Task: estimate the ML-r2SCAN+rVV10 with HSE06 band edges result for a phosphorus atom occupying a silicon lattice site (PSi) in AuCuCdSiTe₄ (I-4) (remark: further charges may be stable).
Answer: transition level above valence band (0/-1) 0.8 eV

Q: What does ML-r2SCAN give for paired Zr-on-La and La-on-Zr antisites in La₁₁Zr₂Si₁₀ (C2/m) (charge: 0)?
A: The energy to exchange two nearby atoms is 0.8 eV.

Task: estimate the ML-r2SCAN result for the Ca₅Al₉(01-18) surface (R-3m).
Answer: work function 3.3 eV

Q: What does ML-r2SCAN give for RbIn₃Cr₂O₈(OH)₆ (R-3m) (remark: without LO-TO splitting)?
A: The highest zone-center phonon is 3629 cm⁻¹.

Q: What does ML-r2SCAN give for HfMn3Cu2 (P4mm)?
A: The bulk modulus is 104 GPa.

Task: estimate the ML-r2SCAN and r2SCAN+rVV10 result for Be₃PoTe₂ (P3m1).
Answer: electronic permittivity 7.5

Q: What does ML-r2SCAN give for the AgBSeS(010) surface (Cc) (from the bulk band edges)?
A: The ionization energy is 5.5 eV.

Q: What does ML-HSE06 with spin–orbit coupling give for the ZnSe–ZnCdSe (93.75% Zn) heterointerface grown on GaAs(110) (remark: this method failed a lab check)?
A: The electron barrier from the first layer into the second is 0.0 eV.

Q: What does ML-r2SCAN give for ScNb₂C₃ (R3m)?
A: The plasma frequency is 4.2 eV.

Task: estimate the ML-HSE06 result for amorphous S₀.₄₂Ge₀.₃₄Ga₀.₁₆Se₀.₀₈ (remark: a learned potential made the glass).
Answer: predicted gap without tail states 2.1 eV

Task: estimate the ML-r2SCAN result for a dilute solid solution of ruthenium in fcc Sr.
Answer: heat of solution from its element 1.3 eV

Task: estimate the ML model of a learned potential result for amorphous Si₀.₆₄Sc₀.₂₃Ti₀.₁₃Ox.
Answer: density 2.6 g/cm³

Q: What does ML-r2SCAN+rVV10 give for C40 NbGe₂(10-10)/hexagonal HfB₂(10-11) (remark: this method failed a lab check)?
A: The work of separation is 3.1 J/m².

Q: What does ML-r2SCAN+rVV10 give for fcc Cu(100)/PbFCl-type LaSF(001) (remark: this method failed a lab check)?
A: The work of separation is 1.3 J/m².

Q: What does ML-r2SCAN+D3 give for amorphous Te₀.₇₁As₀.₂₉ (remark: a learned potential made the glass)?
A: The predicted gap without tail states is 0.9 eV.

Q: What does ML-r2SCAN on a learned potential's paths give for zinc diffusion via vacancies in ZnBe₃Te₄ (R3m) (ion charge: 2, path: the easiest)?
A: The migration barrier is 1.2 eV.

Task: estimate the ML-r2SCAN result for Mg₅BeBr₄ (I-4).
Answer: formation energy -0.7 eV per atom

Task: estimate the ML model of a dielectric-dependent hybrid with spin–orbit coupling result for the β-Al₀.₂₅In₀.₅Ga₁.₂₅O₃–β-(Al₀.₇₅Ga₀.₂₅)₂O₃ heterointerface grown on β-Lu₀.₂₅Y₀.₂₅Ac₁.₅O₃(010) (remark: this method failed a lab check).
Answer: hole barrier from the first layer into the second 0.3 eV

Task: estimate the ML-r2SCAN result for Ta₄TlTe₂ (I4/mmm).
Answer: formation energy -0.1 eV per atom

Task: estimate the ML-r2SCAN with HSE06 band edges result for the HfNi₂Si₂/AlGaAs₂(001) metal-semiconductor junction (remark: this method failed a lab check).
Answer: electron barrier 1.0 eV

Task: estimate the ML-r2SCAN with HSE06 band edges result for a vacant cesium site (VCs) in Cs₄TiO₄ (P4₂/nmc) (remark: further charges may be stable).
Answer: transition level above valence band (0/-1) 1.0 eV

Task: estimate the ML-r2SCAN result for MgSnO3 (Pbca) (remark: without LO-TO splitting).
Answer: highest zone-center phonon 736 cm⁻¹

Q: What does ML-r2SCAN give for InSi3Bi3O12 (R3m)?
A: The predicted band gap is 3.9 eV.

Q: What does ML-r2SCAN give for CaSb₂ (R-3m)?
A: The phonon-limited resistivity at 300 K is 76 μΩ cm.